Machine-learning estimates, not calculations

Compound & Space group & System & Functional & Remark & Result \\
\hline
monoclinic HfO2 & - & nearest-neighbour pair of the N interstitial and the Lu-on-Hf substitution & surrogate HSE06 & shallow levels aren't counted & ε(+1/0) referenced to the valence band edge 2.24 eV \\
4H-silicon carbide & P63mc & vacancy-mediated vanadium diffusion on the C sublattice, neutral & estimated r2SCAN meta-GGA & - & migration barrier 4.58 eV \\